Predictions of a model fitted to DFT for possibly hypothetical materials (not first-principles results)

ML-r2SCAN+rVV10 with HSE06 band edges run on CuSe2 (010) on a BiGaO3 (100) substrate, lattice match 2 (remark: this method failed a lab check) finished: Schottky barrier height for electrons = 1.23 eV
ML-r²SCAN run on Y3ScIr8 (R3m), (10-14) surface plane finished: workfunction = 3.89 eV
ML-rev-vdW-DF2 run on Co4As3P (Pm) finished: estimated energy gap = 0.00 eV
ML-r²SCAN run on HfO2 with a BaOs metal gate (remark: a learned potential made the glass; this method failed a lab check) finished: effective workfunction Φ_eff = 3.31 eV
ML-r²SCAN run on Er5Ga3 in contact with O-terminated diamond (001) finished: interface energy E_int = -6.18 J m⁻²
ML-r²SCAN run on La3InGa (Fmmm) finished: free-carrier plasma frequency = 2.43 eV
ML-r²SCAN run on Fe2AuSn4 (R-3m) finished: estimated energy gap = 0.00 eV
ML-r²SCAN run on Pr2VSbO8 (I-4m2), (1 0 3) surface plane, from the bulk band edges (remark: 4f levels left out) finished: ionisation energy = 7.50 eV
ML-r2SCAN+rVV10 run on Mg2InSbN4 (Pc) finished: E_form = -0.50 eV atom⁻¹
ML-r2SCAN+rVV10 run on Bi2Se3 (0001) deposited on AgAuF4 (100) (remark: this method failed a lab check) finished: interface separation energy = 0.31 J m⁻²
ML-r²SCAN run on Ti2MnCo3 (Cmmm) finished: free-carrier plasma frequency = 3.52 eV
ML-r²SCAN run on Y10As8OsAu3O12 (P-6) finished: free-carrier plasma frequency = 2.01 eV
ML-r²SCAN run on Ga2Se3 (gallium(III) selenide) (I4/m), (1 1 0) surface plane finished: surface formation energy = 0.26 J m⁻²
ML-r²SCAN run on GeW2Ir (Immm) finished: modulus of rigidity = 125 GPa
ML-r2SCAN+rVV10 run on HfNCl in bilayer form (remark: this method failed a lab check) finished: separation work = 0.251 J m⁻²
ML-r²SCAN run on YBi3Mo2O12 (C2/c), neutral vacant O site, under oxygen-rich conditions finished: formation energy E_f = 3.97 eV
ML-r²SCAN run on NiSiN2 (Pna2_1) finished: effective mass (holes) = 2.57 mₑ
ML-r²SCAN run on La2Mn2Si10Mo6C (Cm) finished: modulus of rigidity = 104 GPa
ML-r²SCAN run on SmAcBe2O5 (C2) finished: modulus of rigidity = 81 GPa
ML-r2SCAN+rVV10 run on non-crystalline P–Al–W–O (18.6 at.% P, 9.9 at.% Al, 2.5 at.% W and 68.9 at.% O) (remark: a learned potential made the glass) finished: Young's modulus = 58 GPa
ML-r2SCAN with HSE06 band edges run on Sr3(PO4)2 (R-3m), F on O's site, in the growth that favours it most (remark: further charges may be stable) finished: formation energy (E_F = E_g/2) = 1.29 eV
ML-r²SCAN run on Ti2Zn3Ga6Ag (Imm2) finished: E_form = -0.20 eV atom⁻¹
ML-r2SCAN+rVV10 run on amorphous Mg91Se9 oxide (remark: a learned potential made the glass) finished: ΔE_f = -2.78 eV atom⁻¹
ML-r²SCAN run on Al2O3 with an Ag3Pt metal gate (remark: a learned potential made the glass; this method failed a lab check) finished: effective workfunction Φ_eff = 4.34 eV